ML estimates for known or invented materials (not first-principles results).

Formula; Space group; System; Method; Result
Ti2Ag; No. 227; (110) surface plane; ML-DFT-r2SCAN; adsorption energy of H2O by r2SCAN -1.10 eV
CsNa8Br; No. 160; (02-21) surface plane; ML-DFT-r2SCAN; adsorption energy of H2O by r2SCAN -0.67 eV
FeSi4; No. 164; (0001) surface plane; an ML model of the study of adsorption in HSE06 (starting from r2SCAN's structures); adsorption energy of S by HSE06 -0.47 eV
YFeNi; Pnma; (101) surface; ML-RPBE; adsorption energy of H by RPBE -0.73 eV
NiNb4O6; No. 123; (001) surface plane; ML-RPBE; adsorption energy of C by RPBE 2.86 eV
TiNi9Zn2; No. 123; (115) surface plane; ML-RPBE; adsorption energy of H by RPBE -0.67 eV
AlFeO3; No. 167; (10-14) surface plane; an ML model of the study of adsorption in HSE06 (starting from r2SCAN's structures); adsorption energy of H2O by HSE06 -1.09 eV
RuNb4Mo3; Im-3m; (110) surface; ML-RPBE; adsorption energy of H by RPBE -0.77 eV
Th2Pd2Au; P4/mbm; (211) surface; ML-RPBE; adsorption energy of H by RPBE -0.48 eV
Y6Ga2S3; C2/m; (31-1) surface; an ML model of the study of adsorption in HSE06 (starting from r2SCAN+rVV10's structures); adsorption energy of H by HSE06 -0.89 eV
ScNiRhSn; No. 216; (211) surface plane; ML-DFT-r2SCAN; adsorption energy of CH3 by r2SCAN 0.27 eV
Zr16N15; No. 74; (101) surface plane; an ML model of the study of adsorption in HSE06 (starting from r2SCAN+rVV10's structures); adsorption energy of H2O by HSE06 -0.85 eV
Au5Ga; No. 65; (110) surface plane; ML-RPBE; adsorption energy of H by RPBE 0.28 eV
TaGa4PdAu6; No. 12; (001) surface plane; ML-RPBE; adsorption energy of H by RPBE 0.19 eV
Ir5Sb4S; No. 139; (001) surface plane; ML-BEEF-vdW, on RPBE's structures; adsorption energy of O by BEEF-vdW 1.24 eV
CaIrSn; Pnma; (101) surface; ML-DFT-r2SCAN; adsorption energy of N by r2SCAN -0.22 eV
ordered Nb0.6875Ta0.3125; No. 221; (110) surface plane; ML-RPBE; adsorption energy of H by RPBE -0.83 eV
PdCu3Au4; No. 123; (104) surface plane; ML-RPBE; adsorption energy of CO by RPBE -1.11 eV
FeMn3Ga4; No. 229; (111) surface plane; an ML model of the study of adsorption in HSE06+D4 (starting from r2SCAN+rVV10's structures); adsorption energy of O by HSE06+D4 -0.32 eV
Be6BO6N; No. 160; (20-25) surface plane; ML-DFT-r2SCAN; adsorption energy of N by r2SCAN 1.56 eV
ScAu5; No. 189; (0001) surface plane; an ML model of the study of adsorption in HSE06 (starting from r2SCAN's structures); adsorption energy of H by HSE06 0.00 eV
SmPd3Te2; No. 191; (20-21) surface plane; ML-RPBE; adsorption energy of CO by RPBE -0.89 eV
InSbS; P213; (210) surface; ML-BEEF-vdW, on RPBE's structures; adsorption energy of H by BEEF-vdW 0.11 eV
AlTaO4; No. 12; (001) surface plane; ML-RPBE; adsorption energy of H by RPBE 1.16 eV